Learned estimates of DFT results for possibly hypothetical materials (not simulated directly).

crystal; symmetry; system; method; remark; result
Ba8SrY4Pt2Au4; Im-3; -; ML-r2SCAN meta-GGA; -; formation enthalpy -0.57 eV atom⁻¹
Ga5I3; P-31m; -; ML-r2SCAN meta-GGA; -; predicted bandgap 0.21 eV
Al₀.₇₅Ga₀.₂₅As₀.₇₅Sb₀.₂₅/Zn₀.₈₇₅Cd₀.₁₂₅S₀.₆₂₅Te₀.₃₇₅, pseudomorphic on AlAs(001); -; -; ML-HSE06 + spin-orbit coupling; this method failed a lab check; valence-band offset (first layer minus the second layer) 0.59 eV
InMo6Se8; R-3; (2-1-13) surface; ML-r2SCAN meta-GGA; -; electron work function 5.17 eV